Read every value below as a machine-learned estimate of what the stated method would give, not as a calculation or measurement. Some random noise has been added.

This section concerns Ta (110) on MoSi2 (001) (molybdenum disilicide structure) with F at an areal density of 5.4 nm^-2 where the two meet (remark: this method has passed no lab check, and failed one on pairs that react), whose relaxed work of separation (impurity left on the energetically preferred surface) in ML-predicted r²SCAN+rVV10 is about 1.90 J m⁻².
Evaluating the segregation energy (final minus initial energy as the dopant leaves the semiconductor interior for the best interface site) for Li on Si (111) with a substitutional Zn atom at the interface (remark: an idealized interface) with ML-predicted r²SCAN gives -1.5 eV.
For a system consisting of one Cl atom in an interstitial position placed at the ScRh-on-Si (001) interface (remark: an idealized interface), the ML-predicted r²SCAN segregation energy (energy change on moving the dopant from inside the semiconductor to its most stable interface site) is -2.29 eV.
For a system consisting of the Be(Ge)–Cr(i) pair in zinc-blende SiGe (F-43m, no. 216, an ordered alloy), the ML-predicted HSE06 complex binding energy (positive means attraction) for neutral defects is about 1.6 eV.
The value we adopt for the ML-predicted HSE06 binding energy of the complex (neutral defects, isolated defects minus complex) of a Ti interstitial defect neighboring Hf at the Ga position (Tiᵢ–Hf_Ga) in zinc-blende GaP (#216) is 0.4 eV.
System: Ta2C (01-11) (anti-CdI2 structure) covered first with 8.6e14 atoms/cm² of H and then with Ce (001) (remark: this method has passed no lab check, and failed one on pairs that react); functional: ML-predicted r²SCAN+rVV10; impurity-modified work of separation: 3.02 J m⁻².
For a complex of one vacancy and one Be and one Te on adjoining lattice sites in diamond cubic Si (Fd-3m), we find the ML-predicted HSE06 vacancy-dopant cluster binding energy (amount by which the neutral cluster lies below all its isolated neutral parts) to be 4.3 eV.
The ML-predicted r²SCAN value of the interfacial dopant segregation energy for an interstitial Pd atom at the buried interface of Cu3Se2-covered Si (001) (remark: an idealized interface) is about -0.9 eV.
